ML estimates for real and hypothetical materials (not simulated directly).

When monoclinic MnP<sub>4</sub>Si<sub>2</sub> (space group Cm, monoclinic) is calculated with ML-r²SCAN, the electronic permittivity by r2SCAN is 18.5.
We ran ML-HSE on AgV(SO4)2 (space group P-3) and found that its electronic permittivity is 3.00.
When double perovskite CaO<sub>6</sub>Sr<sub>2</sub>U is calculated with ML-r²SCAN, the electronic permittivity by r2SCAN is 3.78.
When tetragonal Cl<sub>5</sub>FK<sub>2</sub>Re (space group I4mm, tetragonal) is calculated with ML-r2SCAN and r2SCAN+rVV10, the electronic permittivity is 2.99.
We ran ML-HSE on monoclinic CsK<sub>2</sub>Pu<sub>3</sub>S<sub>2</sub>Te<sub>4</sub> (space group P2<sub>1</sub>/m, monoclinic) and found that its electronic permittivity is 5.71.
When monoclinic Fe<sub>2</sub>O<sub>9</sub>W<sub>2</sub> (space group P2<sub>1</sub>/m, monoclinic) is calculated with ML-HSE, the electronic permittivity is 4.71.
We ran ML-HSE on monoclinic C<sub>4</sub>H<sub>4</sub>MnSr<sub>8</sub>O<sub>2</sub> (space group P2<sub>1</sub>/c, monoclinic) and found that its electronic permittivity is 5.35.
We ran ML-r²SCAN on tetragonal Cd<sub>5</sub>S<sub>4</sub>Te (space group I-4m2, tetragonal) and found that its electronic permittivity by r2SCAN is 6.05.
When Mg7Zn3O10 (space group Pmmm) is calculated with ML-HSE, the electronic permittivity is 3.33.
When ThTa2O7 (space group C2/m) is calculated with ML-HSE, the electronic permittivity is 4.61.
When rhombohedral MoO<sub>12</sub>Sc<sub>6</sub> (space group R-3, rhombohedral) is calculated with ML-r²SCAN, the electronic permittivity by r2SCAN is 5.10.
We ran ML-r²SCAN on monoclinic dibarium trisilicate (Ba<sub>2</sub>Si<sub>3</sub>O<sub>8</sub>) (space group P2<sub>1</sub>, monoclinic) and found that its electronic permittivity is 2.69.
When monoclinic F<sub>4</sub>RbTl (space group P2<sub>1</sub>/c, monoclinic) is calculated with ML-r²SCAN, the electronic permittivity is 2.40.
When monoclinic InN<sub>4</sub>PZn<sub>2</sub> (space group Pc, monoclinic) is calculated with ML-r²SCAN, the electronic permittivity by r2SCAN is 5.45.
When monoclinic Al<sub>2</sub>Te<sub>5</sub> (space group C2/m, monoclinic) is calculated with ML-HSE, the electronic permittivity is 9.9.
We ran ML-HSE on orthorhombic BaO<sub>7</sub>Si<sub>2</sub>Ti (space group Cmcm, orthorhombic) and found that its electronic permittivity is 2.95.
When Ba4B6O13 (space group Iba2) is calculated with ML-r²SCAN, the electronic permittivity is 2.84.
We ran ML-HSE on monoclinic Ba<sub>16</sub>O<sub>32</sub>Sn<sub>7</sub>Zr (space group C2/m, monoclinic) and found that its electronic permittivity is 3.80.
When rhombohedral Ca<sub>3</sub>Se<sub>8</sub>Sr<sub>5</sub> (space group R-3m, rhombohedral) is calculated with ML-r2SCAN and r2SCAN+rVV10, the electronic permittivity is 4.85.
When hexagonal MgO<sub>9</sub>Sb<sub>2</sub>Sr<sub>3</sub> (space group P6<sub>3</sub>/mmc, hexagonal) is calculated with ML-r²SCAN, the electronic permittivity by r2SCAN is 3.49.
When monoclinic C<sub>17</sub>H<sub>13</sub>NO<sub>4</sub> (space group P2<sub>1</sub>, monoclinic) is calculated with ML-HSE, the electronic permittivity is 2.92.
We ran ML-HSE on LiLuSnPdF10 (space group Ima2) and found that its electronic permittivity is 2.25.
When double perovskite ErBa2SbO6 is calculated with ML-r²SCAN, the electronic permittivity by r2SCAN is 3.97.
We ran ML-r²SCAN on AgInGeS4 (space group P4/mmm) and found that its electronic permittivity is 6.05.
We ran ML-r²SCAN on tetragonal AsHMgSr (space group P-42m, tetragonal) and found that its electronic permittivity by r2SCAN is 6.46.
When monoclinic FeMg<sub>2</sub>Mo<sub>3</sub>O<sub>18</sub>Y<sub>6</sub> (space group Cm, monoclinic) is calculated with ML-HSE, the electronic permittivity is 4.59.
We ran ML-r²SCAN on orthorhombic As<sub>2</sub>Cd<sub>2</sub>Te (space group P222<sub>1</sub>, orthorhombic) and found that its electronic permittivity by r2SCAN is 11.3.
We ran ML-r2SCAN and r2SCAN+rVV10 on tetragonal CuInSe<sub>4</sub>Sn (space group I-4, tetragonal) and found that its electronic permittivity is 9.1.
We ran ML-r²SCAN on cubic Ag<sub>3</sub>CrFO<sub>4</sub> (space group P-43m, cubic) and found that its electronic permittivity is 5.32.
When Sr4La4Sc4SeSO14 (space group P-1) is calculated with ML-HSE, the electronic permittivity is 4.29.
When rhombohedral FO<sub>3</sub>Rb<sub>3</sub>Si (space group R-3c, rhombohedral) is calculated with ML-HSE, the electronic permittivity is 2.30.
We ran ML-r2SCAN and r2SCAN+rVV10 on monoclinic Ag<sub>2</sub>BaGeS<sub>2</sub>Te<sub>2</sub> (space group C2, monoclinic) and found that its electronic permittivity is 7.66.